Learned estimates of DFT results for materials that may not exist (not simulated directly):

[ML-r2SCAN] Th3N2S (space group I-4): free-carrier plasma frequency = 3.64 eV